Approximate values from a learned model for known or invented materials (not simulated directly):

Calculations on Sr16NiSc7W8S48 (P-1) with ML-r2SCAN+U yield a Young's modulus of 77 GPa.

With ML-r2SCAN, we obtain for ZrNb(PO4)3 (R3c) a largest longitudinal open-circuit electric field per unit uniaxial stress of 15 mV m/N.

With ML-HSE06 + SOC, we obtain for the junction between Ga0.1875Al0.8125As and Ga0.8125Al0.1875P grown on GaAs(001) a predicted band gap Eg of the first layer of 1.98 eV.

With ML-r2SCAN+rVV10, we obtain for a Pd5B2(100)/Li3Sb(110) junction, lattice match 3 a shortest interfacial contact distance of 2.42 Å.